Estimates for ideal, clean interfaces

V8N (100) (P4_2/mnm) on top of PdAs2 (110) (Pa-3) | ML-estimated r2SCAN+rVV10 | work of separation per unit area: 3.88 J/m²
NiAl (110) (Pm-3m) on top of Ti4O5 (100) (I4/m) | ML-estimated r2SCAN+rVV10 | work of separation per unit area: 2.37 J/m²
N-terminated tungsten carbide-structured TaN (10−12) with a Sn (100) overlayer | ML-estimated r2SCAN+rVV10 (remark: this method has passed no lab check, and failed one on pairs that react) | interface separation energy: 1.24 J/m²
Pm-3m Pd3Sn(110) on Fm-3m Ac(111) | ML-estimated r2SCAN+rVV10 | work of separation per unit area: 3.38 J/m²
V3Ge (100) (Pm-3n) on top of Ti3Al (10-10) (P6_3/mmc) | ML-estimated r2SCAN+rVV10 | work of separation per unit area: 4.46 J/m²
Fm-3m PbTe(111) on Fm-3m Li2S(111) | ML-estimated r2SCAN+rVV10 | work of separation per unit area: 0.3 J/m²
SrAu2O4 (110) (I4_1/a) on top of SrCO3 (100) (Pnma) | ML-estimated r2SCAN+rVV10 | work of separation per unit area: 1.22 J/m²
P-62m Pd2Ge(10-10) on P-6m2 WC(11-20) | ML-estimated r2SCAN+rVV10 | work of separation per unit area: 3.55 J/m²
ZrO2 (100) (P4_2/nmc) on top of TaON (100) (P2_1/c) | ML-estimated r2SCAN+rVV10 | work of separation per unit area: 1.67 J/m²
I4/mcm Ta2B(101) on R-3 ZnSnF6(01-12) | ML-estimated r2SCAN+rVV10 (remark: this method failed a lab check: work of separation) | work of separation per unit area: 3.07 J/m²
Fd-3m YNi2(110) on Cmcm YGe(001) | ML-estimated r2SCAN+rVV10 | work of separation per unit area: 2.77 J/m²
Li-terminated LiAlO2 (101) with a Re (0001) overlayer | ML-estimated r2SCAN+rVV10 (remark: this method failed a lab check: a work of adhesion's change between two substrates) | interface separation energy: 0.75 J/m²
BaAg2 (011) (Imma) on top of MoTe2 (001) (P2_1/m) | ML-estimated r2SCAN+rVV10 | work of separation per unit area: 0.89 J/m²
LaPt2 (110) (Fd-3m) on top of MgO2H2 (0001) (P-3m1) | ML-estimated r2SCAN+rVV10 (remark: this method failed a lab check: work of separation) | work of separation per unit area: 1.12 J/m²
Cu2SnTe3 (101) (Imm2) on top of ThS2 (001) (Pnma) | ML-estimated r2SCAN+rVV10 (remark: this method failed a lab check: work of separation) | work of separation per unit area: 0.76 J/m²
YGe3 (021) (Cmcm) on top of AlB2 (0001) (P6/mmm) | ML-estimated r2SCAN+rVV10 | work of separation per unit area: 1.89 J/m²